* Er3Au2In3(11-21) slab (space group P-62m): ML-DFT-r2SCAN ΔE_H2O* (r2SCAN) -1.07 eV
* NaTlRaO3 (space group C2/c), Tl and Ra on each other's sites, charge: 0: ML-DFT-r2SCAN formation energy of a close antisite pair 1.97 eV
* PdTe2–ML phosphorene interface: ML-r²SCAN+rVV10 Wad (unrelaxed) 0.33 J/m2
* C15H16FeO2 (space group P21): ML-r²SCAN+rVV10 shear modulus 5.7 GPa